Surrogate-model predictions

At the ML-r2SCAN+rVV10 level, a Ti6Ge5(010) (Ibam)/HfPdSn(110) (F-43m) junction (remark: this method failed a lab check: work of separation) shows a W_sep of 2.71 J/m2. According to ML-r2SCAN+rVV10, I4/mcm Ta2Ni(101) on Pm-3m NdCd(100) has a W_sep of 3.58 J/m2. According to ML-r2SCAN+rVV10, a TiW(111) (Fd-3m) [bcc (111)]/ZrTe5(010) (Cmcm) junction has a W_sep of 2.37 J/m2. According to ML-r2SCAN+rVV10, a V(100) (Im-3m)/ZrSiO4(110) (I41/amd) junction (remark: this method failed a lab check: work of separation) has a W_sep of 1.92 J/m2. According to ML-r2SCAN+rVV10, the Y(0001)/quartz-structured GeO2(0001) interface (remark: this method failed a lab check: a work of adhesion's change between two substrates) has a W_sep of 3.21 J/m2. At the ML-r2SCAN+rVV10 level, a ZrO2(110) (Fm-3m)/CdP2(110) (Pna21) junction shows a W_sep of 1.02 J/m2. At the ML-r2SCAN+rVV10 level, a ScSb(100) (Fm-3m)/TiSi2(001) (Fddd) junction shows a W_sep of 1.72 J/m2. At the ML-r2SCAN+rVV10 level, Fm-3m LaH2(111) on Fm-3m Co2MnSi(111) shows a W_sep of 3.3 J/m2. At the ML-r2SCAN+rVV10 level, a LaSb(100) (Fm-3m)/TaS2(0001) (P63/mmc) junction shows a W_sep of 0.98 J/m2. At the ML-r2SCAN+rVV10 level, a La2O3(0001) (P-3m1)/PbTe(100) (Fm-3m) junction shows a W_sep of 0.51 J/m2. According to ML-r2SCAN+rVV10, an YIr2(100) (Fd-3m)/Li3As(0001) (P63/mmc) junction (remark: this method failed a lab check: work of separation) has a W_sep of 1.78 J/m2. According to ML-r2SCAN+rVV10, a Ta2Si(211) (I4/mcm)/CuAl(10-1) (C2/m) junction has a W_sep of 3.56 J/m2. At the ML-r2SCAN+rVV10 level, a Nb5Se4(110) (I4/m)/Fe3Al(110) (Fm-3m) junction shows a W_sep of 2.06 J/m2. According to ML-r2SCAN+rVV10, P6/mmm LaCu2(0001) on I4/mmm NbPd3(112) has a W_sep of 3.16 J/m2. At the ML-r2SCAN+rVV10 level, a FeNi3(110) (Pm-3m)/Zn(0001) (P63/mmc) junction shows a W_sep of 3.38 J/m2. At the ML-r2SCAN+rVV10 level, I4/mmm In(101) on Fm-3m SrCl2(111) (remark: this method failed a lab check: work of separation) shows a W_sep of 0.21 J/m2. According to ML-r2SCAN+rVV10, Fm-3m YSe(100) on P6/mmm LaGa2(10-12) has a W_sep of 1.11 J/m2. At the ML-r2SCAN+rVV10 level, a ZrSi2(021) (Cmcm)/HfIr3(110) (Pm-3m) junction shows a W_sep of 5.29 J/m2. At the ML-r2SCAN+rVV10 level, a PdTe(10-10) (P63/mmc)/PtSb(10-10) (P63/mmc) junction shows a W_sep of 1.48 J/m2. At the ML-r2SCAN+rVV10 level, a SrCaSi(001) (Pnma)/SrSi6N8(010) (Imm2) junction shows a W_sep of 1.77 J/m2. According to ML-r2SCAN+rVV10, an Al(100) (Fm-3m)/LaGa2(0001) (P6/mmm) junction has a W_sep of 2.16 J/m2. According to ML-r2SCAN+rVV10, I-42d CuAlTe2(110) on Pmc21 ScAlN2(110) [wurtzite (10-10)] has a W_sep of 1.1 J/m2. At the ML-r2SCAN+rVV10 level, a Mo2N(101) (I41/amd)/Mg2Si(110) (Fm-3m) junction (remark: this method failed a lab check: work of separation) shows a W_sep of 3.16 J/m2. At the ML-r2SCAN+rVV10 level, the Cu(111)/Ti2N(101) interface (remark: this method has passed no lab check, and failed one on pairs that react) shows a W_sep of 2.8 J/m2. At the ML-r2SCAN+rVV10 level, a Zr3Al3C5(0001) (P63/mmc)/TiSi(001) (Pnma) junction shows a W_sep of 2.18 J/m2. According to ML-r2SCAN+rVV10, a CsAgO(100) (I4/m)/FeAs2(010) (Pnnm) junction has a W_sep of 0.8 J/m2. At the ML-r2SCAN+rVV10 level, a HfRu(110) (Pm-3m)/Ti5Se4(110) (I4/m) junction shows a W_sep of 2.04 J/m2. According to ML-r2SCAN+rVV10, a ZrS(001) (P4/nmm)/Y2C3(100) (I-43d) junction has a W_sep of 1.49 J/m2. According to ML-r2SCAN+rVV10, the In(101)/Zr-ended SrZrO3(101) interface (remark: this method failed a lab check: a work of adhesion's change between two substrates) has a W_sep of 0.72 J/m2. According to ML-r2SCAN+rVV10, a BiOI(001) (P4/nmm)/TlBr(110) (Pm-3m) junction has a W_sep of 0.26 J/m2. At the ML-r2SCAN+rVV10 level, a RbSmS2(10-14) (R-3m)/SnF3(100) (Fm-3m) junction shows a W_sep of 0.66 J/m2. At the ML-r2SCAN+rVV10 level, a Co2AlSi2(0001) (P-3m1)/PbTe(100) (Fm-3m) junction (remark: this method failed a lab check: work of separation) shows a W_sep of 0.84 J/m2.